These calculated values have been blurred a little, so none is exact.

The table lists the approximate DFT-HSE06 binding energy (positive if they attract) (between neutral defects) for a Se dopant on an As site paired with a Si dopant on a Ga site (Se_As–Si_Ga) in zincblende gallium monoarsenide as about 0.05 eV.
With exchange and correlation described by approximate DFT-HSE06, the binding energy (positive if they attract) (between neutral defects) for a F interstitial defect paired with a H interstitial defect (F_i–H_i) in zincblende SiGe (F-43m, cubic, an ordered alloy) (remark: F_i can rearrange into a lower defect) is 2.37 eV.
Question: For an As substitutional paired with a S substitutional (As_C–S_C) in carbon (C) (Fd-3m, cubic) (remark: As_C–S_C(0) has rearranged away from the named sites; the host may rearrange around As_C–S_C(0)), what is the binding energy (positive if they attract) (between neutral defects) in approximate DFT-HSE06? Answer: about 2.79 eV.
For the binding energy (positive if they attract) (between neutral defects) for an Y dopant on a Zr site paired with a F interstitial defect (Y_Zr–F_i) in monoclinic zirconium(IV) oxide (P21/c, monoclinic) (remark: Y_Zr–F_i(0) can rearrange into a lower defect; the host may rearrange around Y_Zr–F_i(0); Y_Zr–F_i can rearrange into a lower defect; the host may rearrange around F_i(0); F_i can rearrange into a lower defect), the approximate DFT-HSE06 value is 2.24 eV.
Q: What is the approximate DFT-HSE06 binding energy (positive if they attract) (between neutral defects) for Sb on Si's site next to Sb on Si's site in zinc-blende SiGe (F-43m, an ordered alloy)? A: -0.42 eV.
Property: binding energy (positive if they attract) (between neutral defects); system: a Zn dopant on a Ga site paired with a Zn dopant on a Ga site (Zn_Ga–Zn_Ga) in zincblende gallium monophosphide; approximate DFT-HSE06 value: about 0.2 eV.
For a N dopant on an O site paired with a Si dopant on a Hf site (N_O–Si_Hf) in hafnium zirconate (HfZrO4) (Pc, monoclinic, an ordered alloy), we find the approximate DFT-HSE06 binding energy (positive if they attract) (between neutral defects) to be 0.30 eV.
For B on C's site next to B on C's site in C (Fd-3m), we find the approximate DFT-HSE06 binding energy (positive if they attract) (between neutral defects) to be 2.26 eV.
If you need the binding energy (positive if they attract) (between neutral defects) for interstitial O paired with interstitial O (O_i–O_i) in bixbyite yttrium sesquioxide, approximate DFT-HSE06 gives about 0.74 eV.
Next is a B dopant on a Si site paired with a Be dopant on a Si site (B_Si–Be_Si) in 4H-carborundum (P63mc, hexagonal), where approximate DFT-HSE06 puts the binding energy (positive if they attract) (between neutral defects) at 1.1 eV.
For reference, the approximate DFT-HSE06 binding energy (positive if they attract) (between neutral defects) for a Hf dopant on an In site paired with a Sn dopant on an In site (Hf_In–Sn_In) in bixbyite diindium trioxide is about -0.41 eV.
Modelling an Al dopant on a Zn site paired with a Te vacancy defect (Al_Zn–Vac_Te) in zincblende zinc telluride (remark: the host may rearrange around Al_Zn–v_Te(0); Al_Zn–v_Te can rearrange into a lower defect; v_Te can rearrange into a lower defect) with approximate DFT-HSE06, one finds that the binding energy (positive if they attract) (between neutral defects) is 0.27 eV.
The approximate DFT-HSE06 functional places the binding energy (positive if they attract) (between neutral defects) for a B dopant on a Si site paired with a B dopant on a Si site (B_Si–B_Si) in β-trisilicon tetranitride (P63/m, hexagonal) (remark: the host may rearrange around B_Si–B_Si(0)) at 1.29 eV.
Here the binding energy (positive if they attract) (between neutral defects) for a La dopant on a Zr site paired with a F interstitial defect (La_Zr–F_i) in monoclinic zirconium(IV) oxide (remark: the host may rearrange around La_Zr–F_i(0); the host may rearrange around F_i(0); F_i can rearrange into a lower defect) is given by approximate DFT-HSE06 as about 2.40 eV.
The predicted binding energy (positive if they attract) (between neutral defects) for a Sr dopant on a La site paired with an O vacancy defect (Sr_La–Vac_O) in rhombohedral perovskite lanthanum aluminium oxide, using approximate DFT-HSE06, is 3.82 eV.
When Al on Ga's site next to interstitial H in wurtzite GaN (P63mc) is treated with approximate DFT-HSE06, the binding energy (positive if they attract) (between neutral defects) is 0.2 eV.
Evaluating the binding energy (positive if they attract) (between neutral defects) for the Sn–vacancy pair (Sn_Si–Vac_Si) in c-elemental silicon with approximate DFT-HSE06 gives 1.23 eV.
For the binding energy (positive if they attract) (between neutral defects) of a Ga substitutional paired with interstitial Si (Ga_Si–Si_i) in diamond cubic elemental silicon (remark: Ga_Si–Si_i(+1) has rearranged away from the named sites), approximate DFT-HSE06 yields about 1.93 eV.
